A fitted model's guesses for possibly hypothetical materials (not first-principles results)

crystal  symmetry  method  ε∞
K₄SnGeSe₆  P1  ML-HSE06 hybrid DFT  4.13